Estimated by a model fitted to DFT

| crystal | method | remark | work of separation (WoS) [J/m^2] |
|---|---|---|---|
| P42/mnm TaO2(101) on I4/mcm TiSb2(110) | ML-estimated r2SCAN+rVV10 | - | 1.63 |
| Pm-3n Nb3Au(110) on P63/mmc VP(10-10) | ML-estimated r2SCAN+rVV10 | - | 3.75 |
| Pnma ScAlO3(110) on Pnma TcP3(100) | ML-estimated r2SCAN+rVV10 | - | 1.21 |
| Fm-3m Pt(100) on P63/mmc Na3P(10-10) | ML-estimated r2SCAN+rVV10 | this method failed a lab check: work of separation | 2.01 |
| P4/nmm HfSiS(001) on P4/nmm CaHBr(001) | ML-estimated r2SCAN+rVV10 | this method failed a lab check: work of separation | 0.24 |
| I4/mcm Ta2B(101) on I4/mmm In(101) | ML-estimated r2SCAN+rVV10 | - | 2.83 |
| P63/mmc Dy(0001) on I41/amd HfSiO4(101) | ML-estimated r2SCAN+rVV10 | this method failed a lab check: work of separation | 2.12 |
| P21/c Co2Al9(101) on Pm-3n Mo3Ga(111) | ML-estimated r2SCAN+rVV10 | - | 4.31 |